A fitted model's guesses for real and hypothetical materials

When a neutral Rh vacancy in BeZr4Rh5 (R-3m) (Rh-rich) is calculated with ML-r2SCAN, the defect formation energy is 1.75 eV.
We ran ML-r2SCAN on the point defect v(Rh)[0] in orthorhombic ThRhS2 (No. 63) (Rh-rich) and found that its defect formation energy is 0.26 eV.
We ran ML-r2SCAN on the point defect v(Ag)[0] in orthorhombic Ca2AgIn3 (No. 25) (Ag-rich) and found that its defect formation energy is 0.75 eV.
We ran ML-r2SCAN+rVV10 on the point defect v(Hg)[0] in tetragonal MgHgTe2 (No. 122) (Hg-rich) and found that its defect formation energy is 2.14 eV.